Machine-learning estimates for possibly hypothetical materials:

When Hf₂AgSn [P4/mmm] is calculated with ML-DFT (r2SCAN), the abs. cross section per particle volume (small sphere in water, 700–1350 nm) is 6.3 μm²/μm³.
We ran ML-DFT (r2SCAN) on Zr16C8Te7I [P-6m2] and found that its density of states at the Fermi energy is 0.27 per eV per atom.
When La₂AuSn₃ [Fmmm] is calculated with ML-DFT (r2SCAN), the R at λ = 633 nm is 54 %.
We ran ML-DFT (r2SCAN) on GaPt₄Zn₃ [I4/mmm] and found that its energy of formation including the spin-orbit interaction is -0.6 eV atom⁻¹.
We ran ML-DFT (r2SCAN) on La₃Rh₇As₂ [I4/mmm] and found that its R at λ = 550 nm is 53 %.
When Se₃Ta₂ [R3̄c] is calculated with ML-DFT (r2SCAN), the maximum plasma frequency is 2.2 eV.
When KLiNpF₆ [P3̄1c] is calculated with ML-r2SCAN shifted to the HSE06 gap, the ideal solar cell efficiency for a 0.5 μm thick absorber with direct absorption only is 0 %.
We ran ML-HSE06+SOC on the Al₀.₆₂₅Ga₀.₃₇₅As₀.₁₈₇₅Sb₀.₈₁₂₅/AlGaSb (Al content 75%) heterojunction on InP(001) and found that its estimated Eg(Al₀.₆₂₅Ga₀.₃₇₅As₀.₁₈₇₅Sb₀.₈₁₂₅) is 1.2 eV.
We ran ML-r2SCAN+U shifted to the HSE06 gap on Rb₂KCrBr₆ [P2₁/c] and found that its static refractive index n(0) is 1.8.
When NaBTeO₅ [C2/c] is calculated with ML-r2SCAN shifted to the HSE06 gap, the ideal solar cell efficiency for a 0.5 μm thick absorber with direct absorption only is 0 %.
We ran ML-DFT (r2SCAN) on TiCuAg₂Rh₂ [P1̄] and found that its bare Drude plasma energy is 3.8 eV.
We ran ML-DFT (r2SCAN) on Co5Cu5B4Pd10 [F-43m] and found that its ε″ (interband, 1.25 eV) is 38.
We ran ML-r2SCAN+U on Ba4NiO5 [P4/nmm] and found that its elastic constant C33 is 138 GPa.
When In₂Ti₉N₈ [P3̄m1] is calculated with ML-DFT (PBEsol), the density of states at the Fermi energy is 0.40 per eV per atom.
We ran ML-DFT (r2SCAN) on HfZr3Ir2 [Pbca] and found that its ε″ (interband, 2 eV) is 22.
We ran ML-r2SCAN+U on LaCrTeO₆ [P3̄1c] and found that its elastic constant C44 is 65 GPa.